These calculated values have been blurred a little, so none is exact

Calculations on the nearest-neighbour pair of Ag occupying one Zn site and a single Sn atom replacing Zn in wurtzite ZnO (space group P63mc) with approximate HSE06 yield a binding energy (positive if they attract) (Ag_Zn(0) + Sn_Zn(+2) → Ag_Zn–Sn_Zn(+2)) of 0.31 eV.
Calculations on In hopping via vacancies in Ru (space group P63/mmc) (hcp, on Ru's site, paired with a vacancy of Ru) with approximate r2SCAN yield an activation energy for migration (in all three dimensions) of 2.69 eV.
With approximate HSE06, we obtain for nitrogen substituting for oxygen next to a W_Hf substitution in HfZrO4 (space group Pc) (an ordered alloy) (remark: some electrons of N_O–W_Hf(-5) may be the host's own; N_O–W_Hf(-5) may not be converged; some electrons of W_Hf(-4) may be the host's own; a level of N_O–W_Hf may be missing) a reaction energy gain for N_O(-1) + W_Hf(-4) → N_O–W_Hf(-5) of -0.5 eV.
With approximate HSE06, we obtain for interstitial Sb diffusion in Cu2O (space group Pn-3m) (cuprite, charge +1) (remark: The lowest form's or the saddle's largest moves, in the smaller cell and then in HSE06, add up to over 0.8 Å, so HSE06's value is less sure; In HSE06, in the smaller cell, the end of a hop relaxed to below the form that HSE06's barrier counts from, so that barrier may be too low by about 0.2 eV) a kinetic barrier to long-range diffusion (in all three dimensions) of 0.83 eV.
Calculations on one As atom in place of a host Si atom as a nearest neighbour of the C monovacancy in 4H-SiC (space group P63mc) with approximate HSE06 yield a pair binding energy at total charge +3 of 0.05 eV.
Calculations on B at a Si site paired with S at a Si site in c-Si with approximate HSE06 yield a stabilization energy of the pair in B_Si(-1) + S_Si(+1) → B_Si–S_Si(0) of 0.2 eV.
With approximate HSE06, we obtain for Ga substituting for Si adjacent to Al substituting for Si in α-quartz SiO2 a pair binding energy for a Fermi level at mid-gap of -1.13 eV.
With approximate HSE06, we obtain for Mg at a Sc site paired with a missing Sc atom in cubic Sc2O3 a binding energy of the neutral pair of 1.03 eV.
Calculations on Al occupying one Hf site paired with Ta occupying one Hf site at nearest-neighbour distance in monoclinic HfO2 with approximate HSE06 yield a -1/-2 ionization level above the VBM of 5.58 eV.
With approximate HSE06, we obtain for the first-neighbour pair formed by N substituting for As and Se on the As sublattice in zinc-blende GaAs (remark: the host may rearrange around N_As–Se_As(-1)) a location of ε(+1/-1) above the valence band edge of 0.96 eV.
With approximate r2SCAN, we obtain for the Te_As-V_As pair, q = -2 in BAs (zinc-blende) (remark: In r2SCAN the search met a form with two or more host atoms on other elements' sites, 8.0 eV under the path's top; The r2SCAN search in 64 sites also met a path whose top is at only about 7.8 eV; The program warned of excitonic_instability at the lowest form or on the highest hop, so an electronic state may not be the lowest) an activation energy for migration (in all three dimensions) of 9.27 eV.
Calculations on Ti migration by the interstitial mechanism in SnO2 (space group P42/mnm) (rutile, charge +4) with approximate r2SCAN (remark: The lowest form's or the saddle's largest moves, in the smaller cell and then in HSE06, add up to over 0.8 Å, so HSE06's value is less sure) yield a migration enthalpy (along [0 0 1]) of 0.43 eV.
Calculations on Cd on Ga's site next to Mg on Ga's site in α-GaN with approximate HSE06 yield a binding energy of the pair in charge state -2 of -0.33 eV.
Calculations on a complex of F on the O sublattice and the V_O defect at nearest-neighbour separation in rutile TiO2 with approximate HSE06 (remark: sensitive to the host's soft mode; F_O–v_O(+3) may not be converged) yield a binding energy evaluated at the host's own trapped hole's level of -0.03 eV.
Calculations on a single B vacancy adjacent to the H_i defect in bulk hexagonal BN with approximate HSE06 (remark: v_B can rearrange into a lower defect) yield a binding energy for v_B(-1) + H_i(0) → v_B–H_i(-1) of 5.09 eV.
With approximate HSE06, we obtain for a V_Te vacancy beside Ag replacing a Cd atom in zinc-blende CdTe (space group F-43m) a binding energy (positive if they attract) (between neutral defects) of 2 eV.
With approximate HSE06, we obtain for the H interstitial paired with the H_i defect at nearest-neighbour distance in zinc-blende ZnSe (space group F-43m) a binding energy (positive if they attract) (Fermi level at the valence band's top) of -0.47 eV.
Calculations on Ca on Ga's site next to Ge on Ga's site in β-Ga2O3 with approximate HSE06 yield an association energy for Ca_Ga(-1) + Ge_Ga(+1) → Ca_Ga–Ge_Ga(0) of 0.42 eV.
With approximate HSE06, we obtain for a complex of Nb at a W site and interstitial H in bulk 2H-WSe2 a defect-pair binding energy for Nb_W(-1) + H_i(+1) → Nb_W–H_i(0) of 0.66 eV.
With approximate HSE06, we obtain for the Li_Zn-Si_Ga complex in crystalline InGaZnO4, with Ga and Zn ordered in rows a thermodynamic +1/0 level above the valence band of -0.23 eV.
Calculations on interstitial Ga atoms in the +1 charge state in AlN (space group P63mc) (wurtzite) with approximate r2SCAN yield an energy barrier for diffusion (excluding formation) (within the (0 0 1) plane) of 0.34 eV.
With approximate r2SCAN, we obtain for interstitial C diffusion in La2O3 (space group P-3m1) (hexagonal, charge -2) a migration enthalpy (within the (0 0 1) plane) of 1.62 eV.
Calculations on interstitial C atoms in charge state +4 in YF3 (orthorhombic) with approximate HSE06 yield an energy barrier for diffusion (excluding formation) (along [0 1 0]) of 1.7 eV.
With approximate HSE06, we obtain for Ta on the Zr site beside substitutional Ca on the Zr sublattice in monoclinic ZrO2 a thermodynamic charge transition level (-1/-2) from the valence band of 5.3 eV.
Calculations on the Se_S-V_Mo pair in bulk 2H-MoS2 with approximate HSE06 yield a E(-1/-2) − E_VBM of 0.33 eV.
With approximate HSE06, we obtain for Cr on interstitial sites with charge +3 in Al2O3 (corundum, unpaired electrons: 3) (remark: 1 of the search's elastic bands or relaxations gave no result, which could hide a lower path) a migration energy (along [0 0 1]) of 3.12 eV.
Calculations on a nearest-neighbor pair of a H interstitial and Al substituting for Y in cubic Y2O3 (space group Ia-3) with approximate HSE06 yield a +2/+1 thermodynamic level (from VBM) of 0.77 eV.
Calculations on Si at a site normally held by In with the C_O substitutional defect as its nearest neighbour in bixbyite In2O3 (space group Ia-3) with approximate HSE06 (remark: C_O–Si_In(+4) has rearranged away from the named sites; C_O–Si_In(+3) has rearranged away from the named sites) yield a +4/+3 ionization level above the VBM of 2.02 eV.
Calculations on Cl_int in charge state -1 in GeO2 (rutile) with approximate HSE06 (remark: In r2SCAN a form with the displaced host atom further from the guest, or the host further rearranged, lies up to 0.3 eV below the lowest compact form) yield a migration enthalpy (along [0 0 1]) of 0.11 eV.
Calculations on a complex of a Fe atom occupying a Ti site and a V_O vacancy in tetragonal SrTiO3 with approximate HSE06 (remark: sensitive to the host's soft mode; the perfect host can distort, which the reference lacks) yield a +4/+3 charge-state transition energy above the VBM of 0.54 eV.
Calculations on In migration by the vacancy mechanism in Co (space group P63/mmc) (hcp, on Co's site, paired with a vacancy of Co) with approximate r2SCAN yield a migration energy (in all three dimensions) of 0.88 eV.
With approximate HSE06, we obtain for interstitial vanadium diffusion in fluorite-type calcium fluoride (space group Fm-3m) (charge state +3, unpaired electrons: 2) (remark: r2SCAN's barrier changed by -0.44 eV from the smaller supercell to the larger, so it may not be converged in the cell's size) an energy barrier for three-dimensional migration of 2.47 eV.